Rough figures, taken from calculations and perturbed at random.

The E_c(second layer) - E_c(first layer) obtained with approximate HSE06 with spin–orbit coupling for the interface of Ga0.6875In0.3125As with GaSb0.4375P0.5625, pseudomorphic on In0.3125Ga0.6875As(001) is about 0.9 eV.
The E_c(top layer) - E_c(bottom layer) obtained with approximate r2SCAN+rVV10 with HSE06 band edges for a bilayer with W0.75Mo0.25Te2 on top of SnS is -0.70 eV.
For the N_O-Sr_Hf complex in m-HfO2, approximate DFT-r2SCAN gives the E(d = 4.92 Å) − E(nearest pair) for q = -3 (lowest found) as about -0.70 eV.
In the case of the N_Se-V_Zn complex in cubic ZnSe (remark: the host may rearrange around N_Se–v_Zn(0); N_Se–v_Zn can rearrange into a lower defect), the metastable (-/0) acceptor level below the conduction band from approximate DFT-HSE06 is 1.33 eV.
For the metastable (3-/2-) triple acceptor level below the conduction band for a vacancy of Si next to interstitial H in β-Si3N4 (P63/m), the approximate DFT-HSE06 value is 3.50 eV.
